Estimates, from a fitted model

# ML-estimated high-frequency permittivity; ML-estimated maximum zone-centre phonon frequency [THz]; ML-estimated bulk modulus B [GPa]; ML-estimated thermal conductivity [W/(cm K)]; ML-estimated Debye characteristic temperature [K]
Rb2Zn2FePb2F17 is 2.33 17.9 34.0 0.0129 248
CdAgPrP2 is 13.1 8.64 70 0.0187 271
Cu2As6Se15S2 is 10.2 10.1 22.1 0.0122 178
RhBr3 (C2/m) is 6.0 7.49 23.2 0.0198 161
CdAg2S2 is 7.6 8.44 64 0.0057 189
SiSe is 7.6 14.5 27.1 0.070 244
InSnSe3 is 9.4 7.24 33.9 0.0091 173
Be3TaGdNa6O10 is 3.04 29.3 85 0.0183 452